Estimated by a model fitted to DFT

| Crystal | Theory | Remark | Work of separation [J m⁻²] |
|---|---|---|---|
| C2/m Ni3Sn4(20-1) on Fm-3m Ag(100) | surrogate r2SCAN+rVV10 | - | 1.9 |
| Al-terminated Ti2AlC(0001)/La(111) interface | surrogate r2SCAN+rVV10 | this method has passed no lab check, and failed one on pairs that react | 2.2 |